This document contains no calculations or measurements, only machine-learned estimates of what each named method would give. Some random noise has been added.

Applied to Na at a site normally held by Si with one vanadium atom in an interstitial position as its nearest neighbour in SiGe, ordered as zinc blende (the real alloy is random), surrogate HSE06 gives the pair binding energy (neutral charge states, negative if unbound) as about 1.8 eV.
Note on Ni at an interstitial site where Sr (fcc) meets Ge(001) (remark: an idealized interface): dopant segregation energy (best interface site relative to the semiconductor interior, negative if the interface is preferred) with surrogate r2SCAN is -1.2 eV.
If you need the work of separation after relaxation for an overlayer of Zn(0001) on CrB-type NbB(111) with B at 3/4 monolayer coverage at the buried interface (remark: this method has passed no lab check, and failed one on pairs that react), surrogate r2SCAN+rVV10 gives about 2.0 J/m².
The table lists the surrogate HSE06 association energy (energy released on pairing, with all species neutral) for substitutional W on the Si site and the N interstitial in adjacent positions in the SiGe (F-43m) lattice as 2.5 eV.
For a single F interstitial at the interface that SiGe(001) forms with amorphous Ti0.8Si0.2O2 (remark: an idealized interface; a learned potential made the glass), the segregation energy (negative when the best interface site is more stable than a site inside the semiconductor) at the surrogate r2SCAN level of theory is -1.14 eV.
For the Mg2AlV complex in germanium, surrogate HSE06 gives the total binding energy (fully separated minus clustered, neutral charge states throughout) as 3.23 eV.
The film-substrate work of separation (including relaxation, with the impurity remaining on the surface where it is more stable) for Al(001) on β-gallia-type Ga2O3(010) with 8.7e14 atoms/cm² of O between them (remark: not checked against measurements), according to surrogate r2SCAN, is 2.96 J/m2.
The neutral-state binding energy that surrogate HSE06 assigns to a pair of adjacent defects in germanium comprising the Li-on-Ge substitution and Ga at a site normally held by Ge is 0.6 eV.
Going by surrogate HSE06, the pair dissociation energy (energy needed to split the neutral pair into isolated neutral defects) for a single W atom replacing Cu in the first coordination shell of Zr substituting for Cu in Cu2O should be 2.43 eV.
Surrogate r2SCAN puts the segregation energy per dopant atom for a single Ge atom replacing Si where Hf meets Si(110) (remark: an idealized interface) at about -0.1 eV.
Density functional theory with surrogate HSE06 puts the pair binding energy (energy of the isolated neutral defects minus that of the neutral pair) for a defect pair in ZnO (P63mc) with As occupying one O site next to Sb substituting for O at 1.1 eV.
Q: What is the surrogate r2SCAN segregation energy (minimum dopant energy over interface sites minus its energy within the semiconductor) for Be on a host lattice site at the interface of Si(001) with an overlayer of Pd (fcc) (remark: an idealized interface)? A: about -2.1 eV.
The surrogate HSE06 number for the incremental interstitial binding energy of a single Na interstitial held at a complex of one vacancy and two N on adjoining lattice sites in silicon (remark: all defects neutral) is 3.3 eV.
The energy of segregation (dopant at the optimal interface site minus dopant in the semiconductor) that surrogate r2SCAN assigns to an interface between LaGe (relaxed from COD 7222537) and Si(111) containing the Ti_i defect (remark: an idealized interface) is -1.3 eV.
If surrogate HSE06 is used for a complex of F substituting for N and substitutional Pd on the B site at nearest-neighbour separation in BN (P63/mmc), the resulting neutral-state binding energy is 5.42 eV.
The surrogate HSE06 functional places the defect-pair binding energy for a complex of W at an interstitial site and Zn at an interstitial site at nearest-neighbour separation in wurtzite GaN (remark: all defects neutral) at about 1.33 eV.
What does surrogate r2SCAN+rVV10 give for the interfacial work of separation (both surfaces relaxed, impurity retained by the one that binds it more strongly) of SrO(001) (rock salt structure) covered first with a sheet density of 9.7e14 Cr atoms per cm² and then with Ru(0001) (remark: this method failed a lab check: a work of adhesion's change between two substrates)? about 2.2 J/m².
For the incremental interstitial binding energy of an extra H atom between lattice sites attached to the vacancy-dopant cluster C3V in silicon (remark: all defects neutral), surrogate HSE06 yields 2.9 eV.
